Estimated by a model fitted to DFT

formula	space group	case	method	remark	result
θ-aluminum oxide	-	interstitial Ta (Ta_i) diffusion, charge state +3	surrogate r²SCAN	-	migration barrier 1.31 eV
monoclinic hafnia	-	H–Cu complex (H_i–Cu_Hf)	surrogate HSE	shallow levels aren't counted	(+1/0) level relative to the valence band maximum 0.59 eV
alpha-quartz silicon dioxide	-	Se–Sc complex (SeO–ScSi)	surrogate HSE	-	Eb for Sc_Si^{-1} + Se_O^{+1} ⇌ (Sc_Si-Se_O)^{0} (positive if bound) 2.11 eV
monoclinic zirconium dioxide	P21/c, monoclinic	N–As complex (N_i–As_Zr)	estimated HSE	shallow levels aren't counted	(-1/-2) level relative to the valence band maximum 3.48 eV
4H-silicon carbide	-	O–Cl complex (OC–ClC)	ML-HSE	shallow levels aren't counted	(+5/+3) level relative to the valence band maximum 0.49 eV
rock-salt magnesia	-	diffusion of the P_O-v_O complex, charge state -1	ML-predicted r²SCAN	-	migration barrier 4.94 eV
wurtzite aluminum nitride	P63mc, hexagonal	Mn–B complex (MnAl–BAl)	ML-estimated HSE	-	Eb for B_Al^{0} + Mn_Al^{+2} ⇌ (B_Al-Mn_Al)^{+2} (positive if bound) 0.45 eV
silicon-I	-	Sn–Ag complex (SnSi–AgSi)	ML-predicted HSE	-	Eb for Ag_Si^{+1} + Sn_Si^{0} ⇌ (Ag_Si-Sn_Si)^{+1} (positive if bound) 0.34 eV